Machine-learning estimates, not calculations

With surrogate DFT-HSE06, we obtain for N_{i}–S_{O} in hafnium oxide (space group Pca21) an E_bind for (S_{O}-N_{i})′′′ from S_{O}′′ + N_{i}′ (energy released on pairing) of 0.52 eV.

Calculations on Sn_{In}–S_{O} in bixbyite indium oxide (space group Ia-3) with surrogate DFT-HSE06 yield an E_bind for neutral defects (energy released on pairing) of -0.02 eV.

Calculations on N_{i}–Se_{Si} in 4H-silicon carbide with ML-predicted DFT-HSE06 yield an E_bind for (Se_{Si}-N_{i})^• from Se_{Si}^• + N_{i}^× (energy released on pairing) of 1.73 eV.

Calculations on V_{Hf}–Sc_{Hf} in ordered Hf0.5Zr0.5O2 (space group Pc) (an ordered alloy) with ML-DFT-HSE06 yield an E_bind for (Sc_{Hf}-V_{Hf})′′′′′ from Sc_{Hf}′ + V_{Hf}′′′′ (energy released on pairing) of -0.49 eV.

Calculations on Y_{Ga}–Si_{Ga} in gallium nitride with ML-DFT-HSE06 yield an E_bind for (Si_{Ga}-Y_{Ga})^• from Si_{Ga}^• + Y_{Ga}^× (energy released on pairing) of 0.14 eV.

Calculations on Fe_{Al}–C_{N} in aluminum nitride with ML-DFT-HSE06 yield an E_bind for p-type limit, EF = Ev (energy released on pairing) of 1.23 eV.

With ML-DFT-HSE06, we obtain for Sr_{Si}–P_{Si} in silicon an E_bind for (P_{Si}-Sr_{Si})^• from P_{Si}^• + Sr_{Si}^× (energy released on pairing) of 1.04 eV.